# ML estimates for real and hypothetical materials (not first-principles results)

We ran ML-r²SCAN+rVV10 with HSE06 band edges on the point defect F(O) in hexagonal Ta6O13(SO3)2 (P6_3/m) (in the growth that favours it most) (remark: further charges may be stable) and found that its defect formation enthalpy with the Fermi energy at midgap is -0.25 eV.